Machine-learning estimates, not calculations

Crystal & Method & Remark & Result \\
\hline
Pnma ZrPtGe(001)/R-3m Bi(0001) interface & ML-predicted r2SCAN+rVV10 & - & work of separation per unit area 1.16 J m-2 \\
R-3 Mo$_3$Te$_4$(11-20)/P4$_1$32 Nb$_3$Al$_2$C(110) interface & ML-predicted r2SCAN+rVV10 & - & work of separation per unit area 1.81 J m-2 \\
Pnma NiSi(011) on Pnma PdSi(111) & ML-predicted r2SCAN+rVV10 & - & work of separation per unit area 2.45 J m-2 \\
Pm-3m TmMg(110)/Pm-3m MgAg(100) interface & ML-predicted r2SCAN+rVV10 & - & work of separation per unit area 2.23 J m-2 \\
P4/nmm BiOI(001) on I-42d CaGeN2(001) & ML-predicted r2SCAN+rVV10 & - & work of separation per unit area 0.45 J m-2 \\
Pb(111) on top of RhSi(001) & ML-predicted r2SCAN+rVV10 & this method has passed no lab check, and failed one on pairs that react & interface separation energy 1.45 J m-2 \\
In(101) on top of NbN(110) & ML-predicted r2SCAN+rVV10 & this method has passed no lab check, and failed one on pairs that react & interface separation energy 2.09 J m-2 \\
Pnma TiSi(110)/I4/mmm ZrH$_2$(101) interface & ML-predicted r2SCAN+rVV10 & - & work of separation per unit area 2.21 J m-2 \\
Pnma TiSi(110)/I4$_1$md TaAs(001) interface & ML-predicted r2SCAN+rVV10 & - & work of separation per unit area 3.85 J m-2 \\
Fm-3m SrF$_2$(111)/P-3m1 HfSe$_2$(0001) interface & ML-predicted r2SCAN+rVV10 & - & work of separation per unit area 0.24 J m-2 \\
Pmmm KAuO2(010) on P-4m2 InGaP2(100) [zincblende (110)] & ML-predicted r2SCAN+rVV10 & - & work of separation per unit area 0.26 J m-2 \\
Pm-3m TiRe(111) on R-3m KNdTe2(0001) & ML-predicted r2SCAN+rVV10 & this method failed a lab check: work of separation & work of separation per unit area 0.79 J m-2 \\
I4/mmm TiH2(101) on Pm-3m CoAl(110) & ML-predicted r2SCAN+rVV10 & - & work of separation per unit area 2.72 J m-2 \\
Fd-3m LaPt$_2$(110)/Fm-3m Al(110) interface & ML-predicted r2SCAN+rVV10 & - & work of separation per unit area 3.55 J m-2 \\
P-1 CaGe$_2$O$_5$(100)/I-42d CuInS$_2$(103) interface & ML-predicted r2SCAN+rVV10 & - & work of separation per unit area 0.72 J m-2 \\
P4/nmm CaHI(001) on I4/mmm La2O2Te(102) & ML-predicted r2SCAN+rVV10 & - & work of separation per unit area 0.26 J m-2 \\
Fd-3m PrMg$_2$(110)/R-3m RbLuS$_2$(10-14) interface & ML-predicted r2SCAN+rVV10 & this method failed a lab check: work of separation & work of separation per unit area 0.82 J m-2 \\
P6$_3$/mmc NbSe$_2$(0001)/Fm-3m SrF$_2$(111) interface & ML-predicted r2SCAN+rVV10 & this method failed a lab check: work of separation & work of separation per unit area 0.27 J m-2 \\
R-3m LiPb(10-11)/Pca2$_1$ ZrO$_2$(110) interface & ML-predicted r2SCAN+rVV10 & this method failed a lab check: work of separation & work of separation per unit area 1.53 J m-2 \\
P6$_2$22 NbGe$_2$(10-11)/Fm-3m Pt(111) interface & ML-predicted r2SCAN+rVV10 & - & work of separation per unit area 3.92 J m-2 \\
Rh(001) on top of LaInO$_3$(010) & ML-predicted r2SCAN+rVV10 & this method failed a lab check: a work of adhesion's change between two substrates & interface separation energy 2.41 J m-2 \\
P6$_3$/mmc Mg(10-10)/I4/mmm MoSi$_2$(001) interface & ML-predicted r2SCAN+rVV10 & - & work of separation per unit area 2.13 J m-2 \\
Fm-3m Pt(111)/Cmc2$_1$ K$_2$Se$_3$(110) interface & ML-predicted r2SCAN+rVV10 & this method failed a lab check: work of separation & work of separation per unit area 1.64 J m-2 \\
Pa-3 PdSb$_2$(110)/Fd-3m Si(110) interface & ML-predicted r2SCAN+rVV10 & this method failed a lab check: work of separation & work of separation per unit area 2.29 J m-2 \\